Compound, Symmetry, Case, Method, Ionisation energy [eV]
CaLa2O4(210) surface, Pnma, from the bulk band edges, ML-r²SCAN, 4.85
cadmium thiocyanate(001) surface, C2/c, from the bulk band edges, ML-r²SCAN, 6.80
Cs2OsO5(110) surface, Fmm2, from the bulk band edges, ML-r²SCAN, 4.81
nickel(II) pyrophosphate(110) surface, P21/c, from the bulk band edges, ML-HSE, 8.69